1. LaAuSi2 (P21/m): ML-DFT-r2SCAN bulk resistivity at room temperature 34.8 μΩ-cm
2. ScTa<sub>2</sub>CoOs<sub>4</sub>B<sub>2</sub> (Cmcm): ML-DFT-PBEsol bulk resistivity at room temperature 48 μΩ-cm
3. Ba2Pd4In3Sn (P-4m2): ML-DFT-r2SCAN bulk resistivity at room temperature 42.3 μΩ-cm
4. CoCuSb (F-43m): ML-DFT-PBEsol bulk resistivity at room temperature 9.5 μΩ-cm